Machine-learning estimates, not calculations

{"formula": "P21/m Ir4Si5(001) on C2/m Al2O3(100)", "xc": "ML-predicted r²SCAN+rVV10", "remark": "this method failed a lab check: work of separation", "ideal work of separation [J m-2]": 0.55}
{"formula": "antimony(0001) on diiron boride (001)", "xc": "ML-predicted r²SCAN+rVV10", "ideal work of separation [J m-2]": 1.95}